# Neural-network predictions for possibly hypothetical materials (not simulated directly)

Ca3Hf2O7 (Cmc21, #36) by ML-r2SCAN → electronic permittivity by r2SCAN 3.8
NaGe2Br5 (C2/m, #12) by ML-r2SCAN → electronic permittivity by r2SCAN 5.0
a-Si22.6Al15.7O47.5N14.2 by ML-r2SCAN (remark: a learned potential made the glass) → estimated gap with tail states 3.7 eV
a-In25.8P4.5Sn4.1Al3O62.6 by ML-r²SCAN+rVV10 (remark: a learned potential made the glass) → density 6.1 g/cm³
BL MnGa2S4 by ML-r²SCAN+rVV10 (remark: this method failed a lab check) → work of separation 0.30 J/m²
Cd8Te7Se (F-43m), Ni on Cd's site by ML-HSE06 (remark: further charges may be stable) → transition level above valence band (+1/0) 0.0 eV
V8Cu3Mo9Ru (P4/mmm, #123) by ML-r2SCAN → shear modulus 82 GPa
HfMn2Ni9Ru (Pmmm, #47) by ML-r2SCAN → bulk modulus 194 GPa
C24H30Cl4Sr4O2 (P-1, #2) by ML-HSE06 → estimated band gap 4.1 eV
amorphous germanium-selenium-sulfur (31 at.% Ge, 62 at.% Se and 7 at.% S) by ML-r²SCAN+rVV10 (remark: a learned potential made the glass) → formation energy -0.2 eV/atom
Al2O3 (Cmc21, #36), S_{O} by ML-r²SCAN with HSE06 band edges (remark: further charges may be stable) → transition level above valence band (+1/0) 1.3 eV
CaWO4 (I41/amd), (112) surface, from the bulk band edges by ML-HSE06 → ionization energy 8.9 eV
AlInP2(100) (P-4m2) [zincblende (110)] covered by TiRu(100) (Pm-3m) by ML-r²SCAN+rVV10 with HSE06 band edges (remark: this method failed a lab check) → electron barrier 1.1 eV
BL Pd2RbSe3 by ML-r²SCAN+rVV10 (remark: this method failed a lab check) → work of separation 0.37 J/m²
TiNiPb (P-4m2) by ML-HSE06 → estimated band gap 0.5 eV
BaSrAl2Fe2O8 (P-1) by ML-r²SCAN+U → energy of formation -2.8 eV/atom
a-SiO2/a-HfO2 (oxide layer: 75% Cs + 25% Rb) by ML-r2SCAN (remark: a learned potential made the glass; this method failed a lab check; the HfO2 is largely crystalline) → threshold shift -2.19 V
Tb4O5Se (P-3m1) by ML-r2SCAN (remark: 4f levels left out) → estimated band gap 2.6 eV
Ca3Cr/a-ZrO2 stack by ML-r2SCAN (remark: a learned potential made the glass) → unrelaxed work of separation 3.5 J/m²
a-Ta21.1Si11.4O51.3N16.2 by ML-HSE06 (remark: a learned potential made the glass) → estimated gap with tail states 3.4 eV
Tl2SnTe3 (Pnma, #62) by ML-r2SCAN → mean electron mass 0.4 m_e
CuPd(110) on a TiSi2(111) (C49 type) substrate by ML-r²SCAN+rVV10 (remark: this method failed a lab check) → work of separation 3.4 J/m²
amorphous Si69Pb31 oxide by ML-r²SCAN+rVV10 (remark: a learned potential made the glass) → Young's modulus 47 GPa
B4Y3Se4 (Cmcm, #63) by ML-GW (G0W0@r²SCAN) → estimated band gap 0.3 eV